Learned estimates of DFT results for materials that may not exist (not first-principles results)

ZnRuUO6 (P42nm) / ML-r2SCAN meta-GGA (remark: without LO-TO splitting) / top zone-centre optical mode: 764 1/cm
hexagonal SnSe (P63mc), (11-21)-oriented surface / ML-r2SCAN+rVV10 / surface energy per unit area: 0.32 J m-2
triclinic C11H15NO3 (P-1) / ML-r2SCAN+rVV10 / effective mass of holes: 9.7 m₀
Pnma GeSe(001) on I-42m Cu2CdSnTe4(001) / ML-r2SCAN+rVV10 with HSE06 band edges / valence band discontinuity ΔE_v (positive if higher in GeSe): -0.14 eV
junction between InP and In0.875Ga0.125As0.1875P0.8125 on a (001) In0.375Ga0.625As substrate / ML-HSE06 + spin-orbit coupling (remark: this method failed a lab check) / conduction band discontinuity ΔE_c (positive if higher in In0.875Ga0.125As0.1875P0.8125): -0.07 eV
Zn (0001) in contact with Sr-terminated SrZrO3 (101) (orthorhombic perovskite type) / ML-r2SCAN+rVV10 (remark: this method failed a lab check) / ideal work of separation: 0.88 J m-2
junction between Si0.5625Ge0.4375 and In0.5Ga0.5P on a (001) Si0.59375Ge0.40625 substrate / ML-HSE06 + spin-orbit coupling (remark: this method failed a lab check) / valence band discontinuity ΔE_v (positive if higher in Si0.5625Ge0.4375): 0.39 eV
a-Ta2O5-SiO2-HfO2 (15.4 mol% SiO2 and 13.7 mol% HfO2, balance Ta2O5) / ML-r2SCAN+rVV10 (remark: a learned potential made the glass) / elastic modulus (E): 91 GPa
a-WO3-La2O3-Bi2O3 (18.2 mol% La2O3 and 7.5 mol% Bi2O3, balance WO3) / ML-r2SCAN+rVV10 (remark: a learned potential made the glass) / elastic modulus (E): 43.7 GPa
Ga2SbAs (Pna21), (110) surface / ML-r2SCAN+rVV10 / surface energy per unit area: 0.69 J m-2
Pd (100)/monolayer WSSe (S side down) contact / ML-r2SCAN+rVV10 with HSE06 band edges (remark: this method failed a lab check) / n-SBH: 0.91 eV
tetragonal ZnRuTeO6 (P42nm) / ML-r2SCAN meta-GGA / ε_inf: 6.63
Co2Au3Sb (Pmm2) / ML-r2SCAN+rVV10, quasi-harmonic to first order / r²SCAN orientation-averaged coefficient of linear thermal expansion at room temperature: 16.6 ppm/K
cubic RhPSe (P213), N_{Se} defect / ML-r2SCAN with HSE06 band edges (remark: further charges may be stable) / acceptor ionization energy (0/-): 0.41 eV
rhombohedral LiPaCS (R-3m), (01-12)-oriented surface / an ML model of the study of adsorption in HSE06+D4 (starting from r2SCAN's structures) / adsorption energy ΔE_F calculated with HSE06+D4: -1.24 eV
SbBrF2 (Pca21) / ML-r2SCAN+rVV10 / heat of formation: -1.89 eV/atom
rhombohedral La3BiO6 (R-3), Si_{i} defect / an ML model of the study of a defect (r2SCAN, against HSE06's band edges) (remark: further charges may be stable) / defect formation enthalpy at mid-gap E_F under the growth conditions most favourable to the defect: 4.96 eV
AgMg (110) in contact with V-terminated V3Si (001) (A15 type) / ML-r2SCAN+rVV10 (remark: this method failed a lab check) / ideal work of separation: 2.55 J m-2
orthorhombic CuInZrSe3 (Cmcm), F_{Se} defect / ML-HSE06 hybrid DFT (remark: further charges may be stable) / acceptor ionization energy (0/-): 0.91 eV
Pt (100)/Cr2AlC (10-10) / ML-r2SCAN+rVV10 (remark: this method failed a lab check) / ideal work of separation: 3.97 J m-2
monoclinic Cs2GaP3O10 (P21/c), (10-1)-oriented surface, from the bulk band edges / ML-r2SCAN meta-GGA / ionization potential (IP): 7.03 eV
tetragonal AgAuGa2S4 (I-4), Ag_{S} defect / ML-HSE06 hybrid DFT (remark: further charges may be stable) / acceptor ionization energy (0/-): 1.43 eV
triclinic FeSc2PtO6 (P1) / ML-r2SCAN+U (remark: without LO-TO splitting) / top zone-centre optical mode: 642 1/cm
tetragonal YScIn2 (P4/mmm) / ML-r2SCAN meta-GGA / predicted energy gap: 0.00 eV
monoclinic Cs4SnO4 (P21/c) / ML-r2SCAN+rVV10 / effective mass of holes: 12.1 m₀
monoclinic Sr2Zn2TeO3 (C2) / ML-HSEsol (remark: without LO-TO splitting) / top zone-centre optical mode: 577 1/cm
rhombohedral Ba8Ti7Bi2S25 (R-3m) / ML-r2SCAN meta-GGA (remark: without LO-TO splitting) / top zone-centre optical mode: 438 1/cm
a-GeO2-Ta2O5 (27.4 mol% Ta2O5, balance GeO2) / ML-r2SCAN with HSE06's shift (remark: a learned potential made the glass; this method failed a lab check) / predicted Tauc gap: 5.00 eV
amorphous Sb90Sr10 oxide / ML-r2SCAN meta-GGA (remark: a learned potential made the glass) / predicted band gap (tail states included): 2.44 eV
monoclinic K5Nb12O32 (P2/m) / ML-HSE06 hybrid DFT / predicted energy gap: 0.00 eV
Sr3InP3 (Cmce), La on Sr's site, in the growth that favours it most / ML-r2SCAN+rVV10 with HSE06 band edges (remark: further charges may be stable) / formation energy with the Fermi level at midgap: 0.29 eV
SrYCuTeSe2 (Cmcm) / ML-DD-RSH-CAM with spin-orbit coupling / predicted energy gap: 1.71 eV